Estimates, from a fitted model

Columns: ML-estimated refractive index n; ML-estimated characteristic Debye temperature [K]
Bi2O2SiN2: 2.64, 290
Ba3Ga2Si3O12: 1.74, 430
LaCO3Br: 1.84, 330
K1.8Cs0.2TiF6: 1.46, 290
NH4CoBr3 (#221): 1.86, 210
Zn1.92Zr0.052Ti0.988O4: 2.16, 510
BaBiBrO2 (Cmcm): 2.03, 190
ErGaNiO4: 2.00, 460
SiAgBiO4: 2.11, 310
HgP2H6N2: 1.97, 210
Sr2ZnAs2: 3.15, 270
H2Ni2(SeO4)3 (#198): 1.74, 370
Al4Cu2SnCl18: 1.65, 180
Al0.6Ga0.4Sb: 3.54, 280
KAl9Si3O20: 1.66, 810
Hg3SeS2: 2.80, 150
Mo0.8W0.2S2: 3.73, 300
Ca2Hf7Se16: 3.09, 210
Si6H9O4F (#19): 1.77, 310
Cs2CdCr2O8·2H2O: 1.81, 240
Zn0.61Mn0.4275Co0.0225Fe1.94O4 (Fd-3m): 2.30, 520
Br2H4S2Sr: 1.86, 190
Ba7Nb4Ru2Se2O27: 2.00, 320
InSbO4 (#154): 2.01, 450
Na3InF6: 1.35, 360
TlMnBr3: 2.07, 130
C2H2N2Se3O6F6: 1.58, 220
AgScGe2O6: 1.87, 410
NaGaV2O7: 1.97, 430
K2Zn3Si4As8: 3.10, 260
Tl2Co2SnI4Br6: 2.19, 110
Ag2N2S12Te3Zn8 (#198): 2.64, 250